Estimated by a model fitted to DFT

| Formula | Case | Method | Result |
|---|---|---|---|
| 4H-SiC | N replacing a Si atom beside substitutional Mg on the Si sublattice | ML-estimated HSE06 | charge-neutral pair binding energy 2.6 eV |
| monoclinic HfO2 | nearest-neighbour configuration of a vacancy on the Hf sublattice and the Be_Hf substitutional defect | ML-HSE06 | pair binding energy at total charge 0 1.62 eV |